Estimates, from a fitted model

For each compound: ML-estimated band gap energy [electron volts]; ML-estimated Debye temperature [kelvins]; ML-estimated shear modulus [GPa]
Co6CaO19SSi3 is 2.32, 565, 65
Ti0.98Zn0.02O2 is 3.23, 722, 94
Sn0.45Ge0.55O2 is 4.02, 617, 114
Ni11P6O26 [P-1, No. 2] is 4.70, 567, 64
Sm1.84Eu0.16CsTe5Ag3 [Cmcm, No. 63] is 1.06, 152, 15.5
CuIn0.7Ga0.3Se2 is 1.15, 232, 24.0
La2O2.7S0.3 is 4.62, 369, 51
Ba3BiAs3O12 is 3.57, 298, 29.5
CsHf1.03W0.97O6 is 3.59, 321, 53
RbH2I2.82P0.18O9 is 3.93, 222, 13.2
TlMnCl3 is 4.44, 194, 14.4
Cu3Nd2K3Se7 is 1.51, 205, 17.8
Ag1.2Au0.8BS3 is 2.13, 177, 13.3
CdSrGeSe4 is 2.45, 203, 17.7
Zn3Rb2Te4 is 2.59, 162, 12.3
Nd2TiCoO6 is 1.70, 466, 78
Ba2ZrCu2Te5 is 0.66, 186, 21.4
CrFe2Pb6O12 is 1.78, 222, 22.3
NiCdGe2N4 is 2.09, 463, 73
ScTeLaO2 is 2.18, 289, 36.8
BiTlO3 is 1.95, 237, 35.3
Hg3SbAsSe3 is 1.14, 129, 11.1
Ruddlesden-Popper Cd2Rb3Cl7 is 4.82, 195, 10.4
La5I6S4Se7 is 1.91, 171, 14.3
Fe0.85GeI0.15Se3 [R-3] is 1.21, 198, 17.2
PbTe0.45Se0.315Er0.035S0.2 is 0.40, 170, 24.3
Lu0.9Er0.1VO4 is 3.73, 408, 55
AgGaZn2S4 is 2.81, 302, 27.8
BaSiSe3 is 2.83, 187, 13.8
Zn0.95Cd0.05Te is 2.23, 221, 22.6
Os2Sr6ON6 is 0.49, 302, 40.4
La6S4BrO0.6N2.4 is 2.49, 259, 32.4